{"formula": "calcium digermanide", "sg": "P6/mmm", "xc": "ML-r2SCAN", "minimum unscreened plasma energy over polarizations [eV]": 4.7}